calcium gallium chromium fluoride Ca8GaCr7F40 (space group P-1)
functional: ML-r²SCAN+U
predicted E_gap: 3.5 eV